Estimates from a network trained on simulations for materials that may not exist (not simulated directly)

Task: estimate the ML-HSE06 result for Ba4Nd6O19 (#63).
Answer: high-frequency relative permittivity 3.60

Q: What does ML-r2SCAN give for Sm4AlAsO10 (I212121)?
A: The ε_∞ (r2SCAN) is 3.91.

Task: estimate the ML-HSE06 result for ZrSc2TaAlO9 (#102).
Answer: high-frequency relative permittivity 4.19

Task: estimate the ML-r2SCAN result for CaYCuSe3 (#11).
Answer: ε_∞ (r2SCAN) 6.79

Task: estimate the ML-HSE06 result for AcBiMoO6 (#149).
Answer: high-frequency relative permittivity 4.96

Q: What does ML-HSE06 give for Hf2Se3S3 (#6)?
A: The high-frequency relative permittivity is 7.29.

Task: estimate the ML-r2SCAN and r2SCAN+rVV10 result for Sr2Bi2O2Te3 (#12).
Answer: high-frequency relative permittivity 11.5

Q: What does ML-HSE06 give for gamma-copper pyrovanadate?
A: The high-frequency relative permittivity is 4.38.

Task: estimate the ML-r2SCAN result for NaLi3(NH2)4 (#82).
Answer: high-frequency relative permittivity 2.49

Task: estimate the ML-HSE06 result for cubic antiperovskite Ca3PN.
Answer: high-frequency relative permittivity 7.00

Task: estimate the ML-HSE06 result for CsHB2P2O9 (P21/c).
Answer: high-frequency relative permittivity 2.36

Task: estimate the ML-r2SCAN result for KLiCrO4 (#159).
Answer: high-frequency relative permittivity 2.70

Q: What does ML-HSE06 give for Rb2CuP (#63)?
A: The high-frequency relative permittivity is 5.31.

Task: estimate the ML-r2SCAN result for CH2ClF (P21).
Answer: high-frequency relative permittivity 2.22

Task: estimate the ML-HSE06 result for KBa2(N3)5 (#13).
Answer: high-frequency relative permittivity 2.85

Q: What does ML-r2SCAN give for Na4Hg4WI2O16 (#2)?
A: The high-frequency relative permittivity is 3.89.

Task: estimate the ML-HSE06 result for TlTmTe2 (#166).
Answer: high-frequency relative permittivity 8.6

Task: estimate the ML-r2SCAN result for Ca2YGaTe5 (#36).
Answer: ε_∞ (r2SCAN) 8.4

Task: estimate the ML-HSE06 result for SrFe2(SeO3)4 (#10).
Answer: high-frequency relative permittivity 3.62

Q: What does ML-HSE06 give for Sr2YBiSe5 (#8)?
A: The high-frequency relative permittivity is 7.17.

Q: What does ML-HSE06 give for Ba4YIrBr8 (#65)?
A: The high-frequency relative permittivity is 3.72.

Q: What does ML-r2SCAN give for NASICON-type Na4Hf2Ge3O12?
A: The high-frequency relative permittivity is 3.07.

Task: estimate the ML-HSEsol result for HgBeTe2 (#122).
Answer: high-frequency relative permittivity 8.8

Task: estimate the ML-r2SCAN result for C15H12Cl2N2O3 (Cc).
Answer: ε_∞ (r2SCAN) 2.98